# Learned estimates of DFT results for possibly hypothetical materials (not calculations)

With ML-DFT-r2SCAN, we obtain for monoclinic AlAu$_{2}$P (space group P2$_{1}$/c, no. 14) an elastic stiffness C13 of 71 GPa.

Calculations on Ti6Sn9Os2S2O37 (space group P1) with ML-r2SCAN+rVV10 yield a magnetization M of 0.001 μB/atom.

With ML-DFT-r2SCAN, we obtain for a (110)-oriented surface of tetragonal K$_{3}$SbO$_{4}$ (space group P4$_{1}$22, no. 91) a predicted energy gap at the surface of 2.69 eV.

Calculations on orthorhombic AlInCo$_{2}$O$_{6}$ (space group P2$_{1}$2$_{1}$2$_{1}$, no. 19) with ML-r2SCAN+U yield a predicted change in the smallest direct energy gap per unit volumetric strain of -1.47 eV.

With ML-DFT-r2SCAN, we obtain for hexagonal Sn$_{3}$Ir$_{2}$RhMg$_{3}$ (space group P$\bar{6}$2m, no. 189) a highest plasma frequency ω$_{p}$ in any direction of 4.70 eV.

With ML-r2SCAN+rVV10, we obtain for tetragonal Ga$_{3}$Al$_{14}$As$_{11}$P$_{6}$ (space group I$\bar{4}$m2, no. 119) (evaluated at temperature T = 300 K) a four-phonon percentage of the total scattering rate of heat-carrying phonons of 7.6.

With ML-DFT-r2SCAN, we obtain for Mn2Co2BiSb (space group P3) an ε$_{2}$ at 0.75 eV excluding the intraband (Drude) term of 22.3.

Calculations on orthorhombic AgPd$_{4}$Ru (space group Pmmm, no. 47) with ML-DFT-r2SCAN yield an elastic stiffness C13 of 123 GPa.

With ML-DFT-r2SCAN, we obtain for orthorhombic Pd$_{8}$Sn$_{3}$In$_{9}$La$_{3}$Ba (space group Amm2, no. 38) a min. plasma freq. of 2.14 eV.

With ML-DFT-r2SCAN, we obtain for ScAlIrO6 (space group P-31c) (at 300 K) a 90% quantile of the κ$_{L}$-weighted phonon frequency distribution of 171 cm-1.

Calculations on tetragonal Au$_{4}$ZrGa (space group P4/mmm, no. 123) with ML-DFT-r2SCAN yield a reflectance at 550 nm of 54.6 %.

Calculations on tetragonal Fr$_{5}$CuO$_{2}$Cr (space group P4/mmm, no. 123) with ML-r2SCAN+rVV10 yield a crystal density of 6.03 g/cm3.